Estimates from a network trained on simulations for materials that may not exist (not calculations)

[ML-r2SCAN+rVV10] Ru(0001) bonded to YB-terminated aluminium diboride-structured YB2(11−21) (remark: this method failed a lab check): ideal work of separation = 3.96 J/m²
[ML-r2SCAN] MgZn3RePd in P4/nmm, (001) facet: work function = 3.44 eV
[ML-HSE06 + SOC] InGaP (In fraction 0.5)/GaAsSb (Sb fraction 0.75) heterojunction (substrate: In0.5Al0.5Sb(001)) (remark: this method failed a lab check): VBM of In0.5Ga0.5P relative to GaAs0.25Sb0.75 = -0.48 eV
[ML-r2SCAN+rVV10] Ga(010) bonded to sinoite-structured Si2N2O(010) (remark: this method failed a lab check): ideal work of separation = 1.66 J/m²